These calculated values have been blurred a little, so none is exact.

Approximate r²SCAN lowest energy found relative to the nearest-neighbour configuration for defects 5.06 Å apart in charge state -1 for Nb on W's site next to a vacancy of S in 2H-WS2 (P63/mmc): about 0.12 eV.
Going by approximate HSE, the binding energy Eb for neutral defects (positive = bound) for a pair made of a H interstitial defect and an Al atom occupying a Mg lattice site in MgO should be 3.43 eV.
When a Σ27(115) grain boundary in Co with O in hole 1 is treated with approximate r²SCAN, the ΔE_seg per defect is about -1.69 eV.
Entry for diffusion of interstitial Ni in ZnO (q = +2, unpaired electrons: 2): approximate HSE 2D migration barrier in the (0 0 1) plane = about 1.1 eV.
We report the approximate r2SCAN with HSE06 band edges ΦBp for an IrSn/6H-SiC(000-1) Schottky junction (remark: this method failed its lab check) as about 1.3 eV.
Next is a pair made of a P atom occupying a Si lattice site and a C atom occupying a Si lattice site in zincblende SiGe (F-43m, no. 216, chemically ordered alloy) (remark: C_Si–P_Si(+1) can rearrange into a lower defect; C_Si–P_Si(0) can rearrange into a lower defect; at or just beyond a band edge in HSE06), where approximate HSE puts the Ec − ε(+/0) at about 0.22 eV.
Applied to single-layer MoSi2N4 supported on Nb(100) (remark: this method failed a lab check: a barrier's change between two contacts, against spectra), approximate r2SCAN+rVV10 with HSE06 band edges gives the ΦBn as 0.3 eV.
The approximate r²SCAN value of the E_seg at the most stable site for potassium in aluminum at 850 K is -2.4 eV.
Density functional theory with approximate r²SCAN puts the E_mig for 3D diffusion for diffusion of interstitial Zn in diamond-cubic C (Fd-3m, no. 227, q = +2) at about 0.7 eV.
The approximate HSE result for the binding energy Eb for neutral defects (positive = bound) of Mg on Hf's site next to Ta on Hf's site in monoclinic HfO2 (P21/c) is about 3.51 eV.
Here the dopant energy in bulk In0.5Al0.5As relative to bulk InP for Ge in place of Al or In at the interface of In0.5Al0.5As on InP(001) (1.43×10¹⁴ per cm²) is given by approximate r²SCAN as -0.06 eV.
With the approximate PBE0 functional, the binding energy Eb for (Zr_Hf-V_O)⁺ formed from Zr_Hf⁰ + V_O⁺ (positive = bound) for a pair made of an O vacancy and a Zr atom occupying a Hf lattice site in HfO2 (Pca21, no. 29) works out to about -0.1 eV.
For the Fddd Ag2SO4(011)/F-43m InP(110) interface, the conduction band step from InP to Ag2SO4 at the approximate r2SCAN+rVV10 with HSE06 band edges level of theory is about -0.68 eV.
For a system consisting of diffusion of the Ca_Al-V_Al complex in corundum Al2O3 (R-3c, no. 167, q = -4) (remark: 2 of the search's elastic bands or relaxations gave no result, which could hide a lower path; The guest and the vacancy have formal charges of one sign, so they may repel, and be kept together only by the definition), the approximate HSE 2D migration barrier in the (0 0 1) plane is 2.5 eV.
For reference, the approximate PBE0 ε(7+/5+) − Ev for a pair made of a S atom occupying an O lattice site and a N atom occupying an O lattice site in monoclinic HfO2 (remark: N_O–S_O(+7) has rearranged away from the named sites; N_O–S_O(+7) may not be converged; N_O–S_O(+5) may not be converged; a level of N_O–S_O may be missing) is 1.01 eV.
Q: What is the approximate r2SCAN with HSE06 band edges ΦBp for a ZrSi/AlSb(110) Schottky junction (remark: this method failed a lab check: a barrier's change between two contacts on one III–V crystal; this method failed a lab check: a barrier's change between two nitrides or other such compounds on Si or Ge)? A: about 0.7 eV.
Our approximate r2SCAN+rVV10 with HSE06 band edges estimate of the valence band step from PtS2 to PtSe2 for the 2D heterostructure PtS2/PtSe2 (remark: this method failed a lab check: barrier for holes) is 1.2 eV.
For Al on Si's site next to a vacancy of O in ZrSiO4 (I41/amd), we find the approximate HSE binding energy Eb for (Al_Si-V_O)⁰ formed from Al_Si⁻ + V_O⁺ (positive = bound) to be about 1.31 eV.
